amorphous Zr78Co19Ge3; ML-r2SCAN meta-GGA (remark: a learned potential made the glass); E_form -0.1 eV/atom